# Approximate values from a learned model for real and hypothetical materials

According to ML-r2SCAN+rVV10 with HSE06 band edges, Sr2SnS4(100) (Ama2) covered by ZnIn2Te4(100) (I-4), lattice match 2 has a valence offset (film less substrate) of 0.56 eV. At the ML-r2SCAN+rVV10 with HSE06 band edges level, Ag2BaGeS4(001) (I-42m) covered by HgZnTe2(100) (P-4m2) [zincblende (110)] shows a valence offset (film less substrate) of 0.33 eV. At the ML-r2SCAN+rVV10 with HSE06 band edges level, As2Te3(201) (C2/m) covered by Mg2SiO4(100) (Pnma) shows a valence offset (film less substrate) of -1.64 eV. At the ML-r2SCAN+rVV10 with HSE06 band edges level, MnO2(101) (P4_2/mnm) covered by Ag2O(100) (Pn-3m) shows a valence offset (film less substrate) of 0.49 eV. At the ML-r2SCAN+rVV10 with HSE06 band edges level, F-43m InP(110) on P-43m Cu3TaSe4(110) shows a valence offset (film less substrate) of -0.03 eV. According to ML-r2SCAN+rVV10 with HSE06 band edges, BeO2H2(011) (P2_12_12_1) covered by Ga7Te10(01-12) (R32) has a valence offset (film less substrate) of 3.91 eV. According to ML-r2SCAN+rVV10 with HSE06 band edges, I4/mmm SnF4(001) on I41/a BaMoO4(001) has a valence offset (film less substrate) of -4.02 eV. At the ML-r2SCAN+rVV10 with HSE06 band edges level, F-43m LiZnP(110) on I4/mmm Ba2ZnN2(101) shows a valence offset (film less substrate) of 0.38 eV. According to ML-r2SCAN+rVV10 with HSE06 band edges, P4/nmm PbClF(001) on F-43m GaAs(110) has a valence offset (film less substrate) of -3.03 eV. According to ML-r2SCAN+rVV10 with HSE06 band edges, InSb(110) (F-43m) covered by HfO2(011) (Pbca) has a valence offset (film less substrate) of -3.53 eV. According to ML-r2SCAN+rVV10 with HSE06 band edges, Pnma GeS(100) on F-43m SiGe(110) has a valence offset (film less substrate) of -0.65 eV. According to ML-r2SCAN+rVV10 with HSE06 band edges, R3m BaTiO3(11-20) on Cc Cu2GeS3(010) has a valence offset (film less substrate) of -3.01 eV.